Surrogate-model predictions

When I4/mcm Co2B(101) on P213 RhSi(110) is calculated with ML-r2SCAN+rVV10, the work of separation (WoS) is 4.15 J/m^2.

We ran ML-r2SCAN+rVV10 on SrBr$_2$ (001) [P4/n] with a Nb$_5$B$_6$ (010) [Cmmm] overlayer (remark: this method failed a lab check: work of separation) and found that its work of separation (WoS) is 0.86 J/m^2.

When GaN (10-10) [P6$_3$mc] with a Bi$_2$GeO$_5$ (110) [Cmc2$_1$] overlayer is calculated with ML-r2SCAN+rVV10, the work of separation (WoS) is 1.84 J/m^2.

When Zr$_3$AlN (001) [Cmcm] with a Zr (0001) [P6$_3$/mmc] overlayer is calculated with ML-r2SCAN+rVV10, the work of separation (WoS) is 3.67 J/m^2.

We ran ML-r2SCAN+rVV10 on Mo$_2$GaC (0001) [P6$_3$/mmc] with a NiB (111) [Cmcm] overlayer and found that its work of separation (WoS) is 4.94 J/m^2.

We ran ML-r2SCAN+rVV10 on Fe (110) in contact with rock salt-type MgO (110) (remark: this method failed a lab check: a work of adhesion's change between two substrates) and found that its interfacial cleavage energy is 2.11 J/m^2.

When Cu(111) on ZnTiO3(10−14) (ilmenite structure) is calculated with ML-r2SCAN+rVV10 (remark: this method failed a lab check: a work of adhesion's change between two substrates), the interfacial cleavage energy is 1.06 J/m^2.

When Fm-3m Ir2P(110) on P63/mmc Mg(0001) is calculated with ML-r2SCAN+rVV10, the work of separation (WoS) is 3.09 J/m^2.

We ran ML-r2SCAN+rVV10 on Pb (111) in contact with fluorite-type SrF$_2$ (111) (remark: this method failed a lab check: a work of adhesion's change between two substrates) and found that its interfacial cleavage energy is 0.25 J/m^2.

We ran ML-r2SCAN+rVV10 on LaRh$_2$ (111) [Fd-3m] with a HoTl (111) [Pm-3m] overlayer and found that its work of separation (WoS) is 3.1 J/m^2.

We ran ML-r2SCAN+rVV10 on Fm-3m Ir(111) on F-43m ZnSe(100) (remark: this method failed a lab check: work of separation) and found that its work of separation (WoS) is 2.07 J/m^2.

We ran ML-r2SCAN+rVV10 on Cs$_2$O (10-14) [R-3m] with a Hf$_5$Ge$_3$ (10-10) [P6$_3$/mcm] overlayer (remark: this method failed a lab check: work of separation) and found that its work of separation (WoS) is 1.91 J/m^2.